These calculated values have been blurred a little, so none is exact.

What does approximate DFT-HSE06 give for the E$_{b}$ for neutral defects (positive = bound) of the fluorine-lithium pair (F$_{\mathrm{i}}$–Li$_{\mathrm{Zn}}$) in InGaZnO$_{4}$ (IGZO) (P2/m, modeled as an ordered alloy) (remark: Li_Zn–F_i(0) can rearrange into a lower defect; Li_Zn–F_i can rearrange into a lower defect; F_i can rearrange into a lower defect)? 1.0 eV.
For interfacial Be occupying Al or Ga lattice sites in the Al$_{0.25}$Ga$_{0.75}$N/GaN(0001) heterostructure (areal density 0.95 × 10¹⁴ cm⁻²), the segregation energy from bulk Al$_{0.25}$Ga$_{0.75}$N expected from approximate DFT-r2SCAN is -0.08 eV.
Approximate DFT-r2SCAN | N substituting for Ge or Si at the Si$_{0.75}$Ge$_{0.25}$/Si(110) heterointerface (areal density 1.19 × 10¹⁴ cm⁻²) (remark: another sort of site lies lower; the alloy is an ordered stand-in) | E$_{rel}$ (Ge site, Si$_{0.75}$Ge$_{0.25}$ interior, main interface site = 0) | -0.06 eV
The E$_{b}$ for neutral defects (positive = bound) that approximate DFT-HSE06 assigns to the cadmium-cadmium pair (Cd$_{\mathrm{In}}$–Cd$_{\mathrm{In}}$) in ZB indium phosphide (remark: the host may rearrange around Cd_In–Cd_In(0)) is about 0.19 eV.
When diffusion of the Mg$_{\mathrm{Ca}}$-V$_{\mathrm{Ca}}$ complex in fluorite-type calcium fluoride (doubly negative) is treated with approximate DFT-HSE06, the highest transition-state energy among solute hops is about 1.18 eV.
Evaluating the E$_{b}$ for (C$_{\mathrm{Si}}$-V$_{\mathrm{Si}}$)$^{1+}$ from C$_{\mathrm{Si}}^{1+}$ + V$_{\mathrm{Si}}^{0}$ (positive = bound) for the vacancy-carbon pair (V$_{\mathrm{Si}}$–C$_{\mathrm{Si}}$) in β-silicon nitride (P6$_{3}$/m) (remark: C_Si–v_Si(+1) can rearrange into a lower defect; the host may rearrange around C_Si–v_Si(+1); C_Si–v_Si can rearrange into a lower defect; v_Si can rearrange into a lower defect) with approximate PBE0 gives 2.9 eV.
For reference, the approximate DFT-HSE06 E$_{b}$ for Fermi energy at the conduction band edge (positive = bound) for the scandium-oxygen pair (Sc$_{\mathrm{Al}}$–O$_{\mathrm{N}}$) in wurtzite aluminum nitride (P6$_{3}$mc) is about 0.89 eV.
In approximate DFT-r2SCAN, the segregation energy relative to bulk silicon associated with C replacing Ge or Si at the interface between Ge and the Si(001) substrate (areal density 1.69 × 10¹⁴ cm⁻²) is about -0.08 eV.
The predicted partitioning energy (bulk AlN minus bulk GaN) for interfacial Fe occupying Al or Ga lattice sites in the AlN/GaN(0001) heterostructure (areal density 2.85 × 10¹⁴ cm⁻²), using approximate DFT-r2SCAN, is about -0.1 eV.
Checked the approximate DFT-r2SCAN diffusion activation energy Q for diffusion of the Ga$_{\mathrm{Ru}}$-V$_{\mathrm{Ru}}$ complex in hcp ruthenium and got about 4.63 eV.
The approximate r²SCAN+rVV10 with HSE06 band edges prediction for the ΔE$_{c}$ (film relative to the substrate) of a film of BeP$_{2}$(11$\bar{1}$) (C2/c) on AgScO$_{2}$(11$\bar{2}$0) (R$\bar{3}$m) is -0.64 eV.
Based on approximate DFT-r2SCAN, the metastable E(0/1-) - E$_{VBM}$ for an oxygen self-interstitial (O$_{\mathrm{i}}$) in polar orthorhombic hafnia (Pca2$_{1}$) is estimated at 1.98 eV.
In this work, the ΔE$_{c}$ (film relative to the substrate) for a film of HgI$_{2}$(001) (P4$_{2}$/nmc) on PbSe(100) (Fm$\bar{3}$m) at the approximate r²SCAN+rVV10 with HSE06 band edges level is about 0.18 eV.
